Machine-learning estimates for materials that may not exist

We ran ML-r²SCAN on rhombohedral ZnCu₃Sn₃ (R3̄m) and found that its wavelength of the reflectance dip is 623 nm. We ran ML-r²SCAN on Sr2Zn (Cmcm) and found that its DOS(EF) is 0.9 per eV per atom. We ran ML-r²SCAN on hexagonal Hf₄Sr₂BiSe (P6̄m2) and found that its interband ε2 at 1.25 eV is 17. We ran ML-r²SCAN on orthorhombic Zr₆NdZn₅ (Cmmm) and found that its interband ε2 at 0.5 eV is 53. We ran ML-HSE on Au vacancy in PbMg(AuO4)F (C2/c) (remark: further charges may be stable) and found that its trap depth Ec − Et (+1/0) is 1.2 eV. We ran ML-r²SCAN on ScBCuIn (F-43m) and found that its DOS(EF) is 0.35 per eV per atom. We ran ML-r²SCAN on DyMg8ScNi14 (Pm-3) and found that its universal anisotropic index is 0.15. When orthorhombic Ba₂Co(SeO₃)₂Cl₂ (Pnnm) is calculated with ML-r2SCAN+U, the speed of sound (transverse waves) is 2.3 km/s.